Compound & Symmetry & System & Functional & Result \\
\hline
single-layer MoS$_2$ contacted by HfSiS & - & - & ML-r2SCAN+rVV10 & ideal work of separation (unrelaxed) 0.30 J/m^2 \\
single-layer WSSe (S side down) contacted by Tl(10$\bar{1}$0) & - & - & ML-r2SCAN+rVV10 & ideal work of separation (unrelaxed) 0.41 J/m^2 \\
cubic HfIrNiRh & F$\bar{4}$3m, #216 & - & ML-r2SCAN meta-GGA & predicted band gap 0.00 eV \\
orthorhombic Ge$_2$SeTe & Pmc2$_1$, #26 & - & ML-GW (G₀W₀@r2SCAN) & predicted band gap 0.77 eV \\
tetragonal ScMg$_2$Y$_2$ & I4/mmm, #139 & - & ML-r2SCAN meta-GGA & plasma energy ħω_p 2.75 eV \\
single-layer SnS$_2$ contacted by 1T-TaS$_2$ & - & - & ML-r2SCAN+rVV10 & ideal work of separation (unrelaxed) 0.23 J/m^2 \\
single-layer PtS$_2$ contacted by Ni(100) & - & - & ML-r2SCAN+rVV10 & ideal work of separation (unrelaxed) 2.09 J/m^2 \\
CaCd2Sb2 & P-3m1 & (01-13) surface & ML-r2SCAN+rVV10 & γ$_{surf}$ 0.60 J/m^2 \\